Estimates, from a fitted model

# ML-estimated compression modulus [GPa]; ML-estimated isotropic shear modulus [GPa]; ML-estimated thermal conductivity [W/(m K)]; ML-estimated formation enthalpy [eV per atom]
BaMnF9 is 26 13 1.15 -2.5
KBrS4 is 13 6.2 1.08 -0.57
Cr2SnO4 is 130 59 3.60 -2.1
AgS2 is 59 17 9.1 -0.09
Ca0.93Co0.07O is 120 74 6.5 -3.1
Al0.5Fe0.5O2H is 150 80 6.5 -2.0
Ce3P3Cl2 is 66 34 2.29 -1.9
SrAl20Mo2 is 90 52 11.8 -0.18
hexagonal BRe2 [#194] is 400 190 33.7 -0.24
Ti0.17W0.83Si is 230 140 13.8 -0.39
BGe3NaO8 is 80 44 2.60 -2.2
Sc3H8N22 is 25 14 3.50 -0.09
Zr2Pt is 140 34 9.3 -0.8
Y2Te3 is 39 22 1.69 -1.6
VAl is 130 73 43.7 -0.26
LiNiSb is 80 36 33.5 -0.45
C2O4Zn [Fd-3m] is 68 38 3.14 -1.5
TbGdO3 is 150 73 2.25 -3.8
Pb2CaPd3O6 is 90 36 2.72 -1.3
In0.95Fe0.05F3 is 19 22 3.55 -2.8
Ba2Ca6Fe3H22 is 49 35 2.58 -0.58
PdH2 is 120 30 30.4 -0.03
NbNiMo is 240 90 19.1 -0.17
RbGaO2 is 74 33 4.24 -2.1
RbYbFe4As4 is 56 31 2.66 -0.50
Ga1.8Al0.2HgS4 is 49 23 1.32 -0.77
La9Nb3BiPO25 is 110 49 1.26 -3.4
Sn0.98Ge0.02 is 49 19 37.6 -0.03
Ni(BH4)2 is 19 11 4.43 -0.02
Sc3AlNi6 is 140 62 19.3 -0.55
Gd2Se3O12 is 58 26 2.48 -1.8
VBrO5 is 26 19 1.96 -1.0